monoclinic Fe5CuN4 (space group C2/m) | ML-r²SCAN | estimated Eg: 0.00 eV
crystalline W3AgN4/amorphous ZrO2 interface | ML-r²SCAN (remark: a learned potential made the glass) | unrelaxed work of adhesion: 1.75 J m-2